# Machine-learning estimates for real and hypothetical materials (not simulated directly)

When monoclinic Al6Si10O29 (space group C2, No. 5) is calculated with ML-r2SCAN meta-GGA, the electronic permittivity is 2.39.